Estimated by a model fitted to DFT

monoclinic ZrO2 [P21/c], Ca on Zr's site next to interstitial Na | estimated HSE06 | pairing energy (> 0 is attractive) for neutral defects 3.94 eV
2H-AlN, Co in an interstitial position next to a Si substitutional on Al (Co_i–Si_Al) | estimated HSE06 | pairing energy (> 0 is attractive) for (Si_Al-Co_i)⁺³ formed from Si_Al⁺¹ + Co_i⁺² -1.24 eV